Machine-learning estimates, not calculations

1. cubic BAs, (Na_i + F_i) complex: surrogate hybrid DFT (HSE06) binding energy for F_i⁻ + Na_i⁺ → (F_i–Na_i)⁰ (positive if bound) 0.9 eV
2. 3C-SiC in F-43m, (N_i + O_C) complex: ML-predicted hybrid DFT (HSE06) binding energy for O_C²⁺ + N_i⁻ → (O_C–N_i)⁺ (positive if bound) 2.8 eV
3. monoclinic ordered Hf0.5Zr0.5O2 in Pc, (Sc_Hf + Fe_Zr) complex, ordered mixed crystal: surrogate hybrid DFT (HSE06) binding energy for Fe_Zr³⁻ + Sc_Hf⁻ → (Fe_Zr–Sc_Hf)⁴⁻ (positive if bound) -0.33 eV
4. alpha-Al2O3 in R-3c, (v_Al + v_Al) complex: ML-hybrid DFT (HSE06) binding energy for v_Al³⁻ + v_Al²⁻ → (v_Al–v_Al)⁵⁻ (positive if bound) -1.08 eV
5. monoclinic Ga2O3, (Co_i + Hf_Ga) complex: ML-hybrid DFT (HSE06) binding energy for Hf_Ga⁺ + Co_i⁺ → (Hf_Ga–Co_i)²⁺ (positive if bound) -0.49 eV
6. zinc-blende CdTe in F-43m, Ag on Cd's site next to Ag on Cd's site: estimated hybrid DFT (HSE06) binding energy for neutral pair from neutral constituents (positive if bound) 0.17 eV
7. wurtzite GaN in P63mc, Cd on Ga's site next to interstitial Ni: ML-predicted hybrid DFT (HSE06) binding energy for Fermi level in the middle of the gap (positive if bound) 0.85 eV
8. HfSiO4 in I41/amd, Be on Si's site next to a vacancy of Hf: ML-estimated hybrid DFT (HSE06) binding energy for Be_Si⁻ + v_Hf⁰ → (Be_Si–v_Hf)⁻ (positive if bound) 1.34 eV
9. orthorhombic Si2N2O in Cmc21, (Te_O + Sr_Si) complex: surrogate hybrid DFT (HSE06) binding energy for Sr_Si⁺ + Te_O²⁺ → (Sr_Si–Te_O)³⁺ (positive if bound) 3.98 eV
10. monoclinic HfO2 in P21/c, W on Hf's site next to interstitial Cu: ML-estimated hybrid DFT (HSE06) binding energy for Fermi level at the conduction band minimum (positive if bound) 0.7 eV
11. cubic diamond (C), (Cl_i + Sn_C) complex: ML-hybrid DFT (HSE06) binding energy for neutral pair from neutral constituents (positive if bound) 0.48 eV
12. zinc blende ZnTe, arsenic atom occupying a zinc lattice site adjacent to a boron atom occupying a zinc lattice site: surrogate hybrid DFT (HSE06) binding energy for As_Zn⁺ + B_Zn⁺ → (As_Zn–B_Zn)²⁺ (positive if bound) -0.01 eV